ML estimates for real and hypothetical materials (not first-principles results).

Na2V3O7 (space group P-3, #147) | ML-PBEsol+U | static k value: 12.2
Sb2O3 (antimony trioxide) (space group P2_1/c, #14) | ML-r²SCAN and r²SCAN+rVV10 | static k value: 12.6
Ga2GeTe2 (space group P3m1) | ML-r²SCAN and r²SCAN+rVV10 | static k value: 12.3
Sc3Se5 (space group C2/m) | ML-r²SCAN and r²SCAN+rVV10 | static k value: 20.2
melilite-type Na2LiBe2F7 | ML-r2SCAN | static k value: 5.91
Se2O3 (space group Fdd2, #43) | ML-r2SCAN | static k value: 7.6
CsRbSiO3 (space group C2/m) | ML-r2SCAN | static k value: 7.7
CaCuMnO4 (space group Pmc2_1, #26) | ML-r²SCAN+U and HSE06 | static k value: 17.6
Y2AlN3 (space group Pnma) | ML-r2SCAN | static k value: 26.1
RaTc2O8 (space group C2/m, #12) | ML-r²SCAN and HSE06 | static k value: 6.9
Lu3TiO6 (space group Ia-3) | ML-r²SCAN+U and HSE06 | static k value: 14.1
La2HfN2S2 (space group I41/acd) | ML-r2SCAN | static k value: 34.7
Sr6Ca11Hg2Te19 (space group P-3m1, #164) | ML-r²SCAN and r²SCAN+rVV10 | static k value: 13.5
ScIn2F5 (space group C2/c) | ML-r²SCAN and HSE06 | static k value: 22.7
Cr2Cu4Ge11Mo2O32 (space group P2/c, #13) | ML-r²SCAN+U and HSE06 | static k value: 10.5
Li4Ca4Se3S3 (space group P-1) | ML-r²SCAN+rVV10 | static k value: 10.8